Every entry in this file is a machine-learned estimate of what the listed functional would return, not a calculated or measured result. Some random noise has been added.

Estimated HSE06 hybrid DFT predicts the binding energy E_b (neutral pair from neutral constituents, positive if bound) for a pair made of an iron interstitial defect and an iron interstitial defect in diamond cubic Si (Fd-3m) to be 1.16 eV.
The table lists the estimated r2SCAN meta-GGA interfacial work of separation (both surfaces relaxed, impurity retained by the one that binds it more strongly) for the Pb(111)-on-B-ended TaB2(0001) interface carrying O at a coverage of 1.29 ML (remark: not checked against measurements) as 0.56 J/m2.
Note that the estimated HSE06 hybrid DFT binding energy Eb (energy released on pairing) for neutral pair from neutral constituents for the Re_{Hf}–H_{i} center in hafnium zirconate (HfZrO4) (Pc, alloy with ordered site occupancy) is about 4.1 eV.
Turning to the Pd interstitial at the junction of TaGe2 and Si(110) (remark: an idealized interface), the estimated r2SCAN meta-GGA dopant segregation energy (best interface site relative to the semiconductor interior, negative if the interface is preferred) amounts to about -2.1 eV.
In the case of substitutional Sn on the Si site at the interface of EuSi2 on SiGe(001) (remark: an idealized interface), the segregation energy (best interface site versus semiconductor bulk, negative values favour pile-up) from estimated r2SCAN meta-GGA is -0.28 eV.
With the estimated r2SCAN+rVV10 functional, the relaxed interfacial work of separation for In(101) on B-ended VB2(0001) with 8.6 atoms/nm² of C between them (remark: this method has passed no lab check, and failed one on pairs that react) works out to 1.34 J/m2.
The estimated HSE06 hybrid DFT number for the binding energy (energy cost of separating the pair) for neutral pair from neutral constituents of Au on Mg's site next to C on O's site in MgO (Fm-3m) is about 1.77 eV.
